Estimated by a model fitted to DFT

Q: What does estimated HSE06 give for the Mo_Zn-S_Se pair in sphalerite ZnSe (remark: shallow levels aren't counted)?
A: The transition level below conduction band (+2/+1) is 1.8 eV.

Task: estimate the estimated HSE06 result for Si substituting for Hf next to an extra, interstitial Li atom in m-HfO2 (remark: shallow levels aren't counted).
Answer: charge transition level (+1/0) below the conduction band minimum 1.17 eV

Q: What does estimated HSE06 give for a nearest-neighbor pair of a missing S atom and Fe in place of one Zn atom in zinc-blende ZnS (remark: shallow levels aren't counted)?
A: The depth of the +2/0 level below the CBM is 1.89 eV.

Task: estimate the ML-estimated DFT-HSE06 result for C on O's site next to interstitial vanadium (V, which isn't a vacancy) in monoclinic ZrO2 in P21/c (remark: shallow levels aren't counted).
Answer: transition level below conduction band (-1/-2) 0.34 eV

Q: What does ML-HSE06 give for C at a site normally held by O immediately neighbouring one P atom in place of a host O atom in cubic CeO2 (remark: shallow levels aren't counted)?
A: The +5/+3 thermodynamic level below the CBM is 1.52 eV.

Task: estimate the ML-predicted HSE06 result for the C-on-Zn substitution as a nearest neighbour of the Cl-on-O substitution in wurtzite ZnO (remark: shallow levels aren't counted).
Answer: +3/+1 transition level relative to the CBM (downward) 1.05 eV

Q: What does ML-estimated HSE06 give for a P atom occupying an In site next to a Cr interstitial in In0.5Ga0.5As, with In and Ga in alternate (001) planes (the real alloy is mostly random) (remark: shallow levels aren't counted)?
A: The +2/+1 level below the conduction band minimum is 0.38 eV.

Q: What does ML-estimated HSE06 give for substitutional B on the C sublattice paired with interstitial F in 4H-SiC in P63mc (remark: shallow levels aren't counted)?
A: The CBM-referenced depth of ε(+1/0) is 2.27 eV.

Q: What does surrogate HSE06 give for the first-neighbour pair formed by interstitial C and a single Co interstitial in zircon, ZrSiO4 (remark: shallow levels aren't counted)?
A: The -1/-2 thermodynamic level below the CBM is 0.26 eV.

Q: What does estimated HSE06 give for a complex of Te in place of one Si atom and a Na_i interstitial in Si-I (remark: shallow levels aren't counted)?
A: The transition level below conduction band (+2/+1) is 0.78 eV.

Task: estimate the surrogate HSE06 result for the Cl_O substitutional defect with the P_O substitutional defect as its nearest neighbour in beta-Ga2O3 in C2/m (remark: shallow levels aren't counted).
Answer: E_C − ε(+2/0) 1.9 eV

Q: What does ML-predicted HSE06 give for Si at a site normally held by Hf with Ca substituting for Zr as its nearest neighbour in HfZrO4 in Pc (an ordered alloy) (remark: shallow levels aren't counted)?
A: The 0/-2 transition level relative to the CBM (downward) is 4.09 eV.

Q: What does estimated HSE06 give for a complex of Cd in place of one Si atom and a Se atom occupying an O site in alpha-quartz SiO2 (remark: shallow levels aren't counted)?
A: The CBM-referenced depth of ε(+1/0) is 5.47 eV.